Surrogate-model predictions

{"formula": "monoclinic hafnia", "case": "C in an interstitial position complexed with a Nb atom occupying a Hf lattice site (Cᵢ–Nb_Hf)", "xc": "ML-estimated HSE06 hybrid DFT", "binding energy Eb for (Nb_Hf–Cᵢ)³⁻ formed from Nb_Hf¹⁻ + Cᵢ²⁻ (energy released on pairing) [eV]": 0.23}
{"formula": "wurtzite aluminum nitride", "sg": "P6₃mc", "case": "K in an interstitial position complexed with a Re atom occupying an Al lattice site (Kᵢ–Re_Al)", "xc": "ML-predicted HSE06 hybrid DFT", "remark": "shallow levels aren't counted", "(0/1+) level relative to the valence band maximum [eV]": 3.82}
{"formula": "4H-silicon carbide", "sg": "P6₃mc", "case": "vacancy-assisted diffusion of substitutional S on C sites, 1+ charge state", "xc": "estimated r2SCAN meta-GGA", "migration barrier [eV]": 4.37}
{"formula": "wurtzite zinc(II) oxide", "sg": "P6₃mc", "case": "Li atom occupying a Zn lattice site complexed with a Fe atom occupying a Zn lattice site (Li_Zn–Fe_Zn)", "xc": "ML-HSE06 hybrid DFT", "binding energy Eb for Fermi energy at mid-gap (energy released on pairing) [eV]": 0.59}
{"formula": "alpha-gallium(III) nitride", "case": "Cl atom occupying a N lattice site complexed with a Be atom occupying a Ga lattice site (Cl_N–Be_Ga)", "xc": "ML-estimated HSE06 hybrid DFT", "binding energy Eb for (Be_Ga–Cl_N)¹⁺ formed from Be_Ga¹⁻ + Cl_N²⁺ (energy released on pairing) [eV]": 1.99}
{"formula": "rutile germania", "sg": "P4₂/mnm", "case": "Cu in an interstitial position complexed with a Zr atom occupying a Ge lattice site (Cuᵢ–Zr_Ge)", "xc": "ML-predicted HSE06 hybrid DFT", "binding energy Eb for Fermi energy at the conduction band edge (energy released on pairing) [eV]": 0.3}
{"formula": "zircon-type hafnium orthosilicate", "case": "Ti atom occupying a Hf lattice site complexed with an In atom occupying a Si lattice site (Ti_Hf–In_Si)", "xc": "surrogate HSE06 hybrid DFT", "binding energy Eb for (In_Si–Ti_Hf)⁰ formed from In_Si⁰ + Ti_Hf⁰ (energy released on pairing) [eV]": 0.51}
{"formula": "hexagonal lanthana", "sg": "P-3m1", "case": "vacancy-assisted diffusion of substitutional Cl on O sites, 3+ charge state", "xc": "ML-predicted HSE06 hybrid DFT", "migration barrier [eV]": 1.23}
{"formula": "2H-tungsten diselenide", "case": "Ti atom occupying a W lattice site complexed with a P atom occupying a Se lattice site (Ti_W–P_Se)", "xc": "estimated HSE06 hybrid DFT", "remark": "shallow levels aren't counted", "(3−/2−) level's depth below the conduction band minimum [eV]": 0.12}
{"formula": "α-Al2O3", "sg": "R-3c", "case": "Nb on Al's site next to interstitial vanadium (V, which isn't a vacancy)", "xc": "estimated HSE06 hybrid DFT", "remark": "shallow levels aren't counted", "(2−/1−) level relative to the valence band maximum [eV]": 7.53}
{"formula": "bixbyite indium(III) oxide", "case": "vanadium in an interstitial position complexed with C in an interstitial position", "xc": "surrogate HSE06 hybrid DFT", "binding energy Eb for (Cᵢ–vanadiumᵢ)⁵⁺ formed from Cᵢ²⁺ + vanadiumᵢ³⁺ (energy released on pairing) [eV]": -1.61}
{"formula": "tetragonal zirconium dioxide", "sg": "P4₂/nmc", "case": "Al diffusing interstitially, 3+ charge state", "xc": "surrogate HSE06 hybrid DFT", "migration barrier [eV]": 2.13}
{"formula": "MgO (magnesia)", "sg": "Fm-3m", "case": "Cl in an interstitial position complexed with a N atom occupying an O lattice site (Clᵢ–N_O)", "xc": "ML-predicted HSE06 hybrid DFT", "binding energy Eb for (N_O–Clᵢ)⁴⁺ formed from N_O³⁺ + Clᵢ¹⁺ (energy released on pairing) [eV]": 0.49}
{"formula": "β-gallium(III) oxide", "sg": "C2/m", "case": "As diffusing interstitially, 1- charge state", "xc": "ML-r2SCAN meta-GGA", "migration barrier [eV]": 0.49}
{"formula": "rhombohedral LAO", "sg": "R-3c", "case": "C in an interstitial position complexed with a Ti atom occupying an Al lattice site (Cᵢ–Ti_Al)", "xc": "ML-estimated HSE06 hybrid DFT", "remark": "shallow levels aren't counted", "(1−/0) level relative to the valence band maximum [eV]": 3.84}
{"formula": "rutile stannic oxide", "sg": "P4₂/mnm", "case": "Ga diffusing interstitially, 1+ charge state", "xc": "ML-HSE06 hybrid DFT", "migration barrier [eV]": 0.63}